A machine-learned model estimated all of the following values to approximate the stated functional; they are not calculations or measurements. Some random noise has been added.

For diamond-cubic Ge (Fd-3m) containing one O atom in an interstitial position attached to a vacancy decorated with two Bi on adjacent substitutional sites, we find the ML-estimated HSE06 capture energy (drop in energy on adding one neutral interstitial to the neutral cluster) to be 1.58 eV.
At the ML-estimated r2SCAN level, the best-site segregation energy for amorphous Sc$_{0.9}$Hf$_{0.1}$O$_{1.55}$ on Si(001) with a single C atom replacing Si at the interface (remark: an idealized interface; a learned potential made the glass) is -0.7 eV.
The binding energy (positive if they attract) (between neutral defects) obtained with ML-estimated HSE06 for the Cl_O–Mn_Sc center in cubic scandium sesquioxide is 1.4 eV.
In this work, the complex binding energy for neutral defects (positive if bound) for zinc-site cadmium complexed with gold in an interstitial position in Te1 Zn1 (F-43m) at the ML-estimated HSE06 level is 0.7 eV.
Based on ML-estimated r2SCAN, the energy of segregation (dopant at the optimal interface site minus dopant in the semiconductor) for an interface between RhSi and Si(110) containing Au at an interstitial site (remark: an idealized interface) is estimated at -2.4 eV.
Question: For the Sn(100)/LaGaO$_{3}$(120) (orthorhombic perovskite structure) interface after the addition of 4.1 S atoms per square nanometre (remark: this method failed a lab check: a work of adhesion's change between two substrates), what is the relaxed film-substrate work of separation in ML-estimated r2SCAN+rVV10? Answer: about 0.8 J/m^2.
